- CuV4O8 in R-3m: ML-HSE06 hybrid DFT refractive index anisotropy (Δn) 0.760
- CuSiAs2O7 in P1: ML-HSE06 hybrid DFT refractive index anisotropy (Δn) 0.131
- Al7GaP8 in F-43m: ML-HSE06 hybrid DFT refractive index anisotropy (Δn) 0.000
- SrTiSi3O9 in P-6c2: ML-HSE06 hybrid DFT refractive index anisotropy (Δn) 0.023
- cubic pyrochlore Ca2Nb2O7: ML-PBE0, of the electrons alone, at long wavelengths refractive index anisotropy (Δn) 0.000
- ThTiO4 in P21212: ML-r2SCANh, of the electrons alone, at long wavelengths refractive index anisotropy (Δn) 0.094
- K4TaNb3O12 in R3: ML-HSE06, of the electrons alone, at long wavelengths refractive index anisotropy (Δn) 0.099
- CrAsO3 in P21/c: ML-r2SCAN, of the electrons alone, at long wavelengths refractive index anisotropy (Δn) 0.149
- ZrGa2Ag2SnO8 in P-1: ML-PBE0, of the electrons alone, at long wavelengths refractive index anisotropy (Δn) 0.057
- Ca3Fe3NbSi2O14 in P321: ML-r2SCAN+U and HSE06 refractive index anisotropy (Δn) 0.095
- C4H6CoO6 in P21/c: ML-HSE06 hybrid DFT refractive index anisotropy (Δn) 0.084
- Co3Fe4V6O24 in P-1: ML-HSE06, on the structure from r2SCAN+U+rVV10, of the electrons alone, at long wavelengths refractive index anisotropy (Δn) 0.082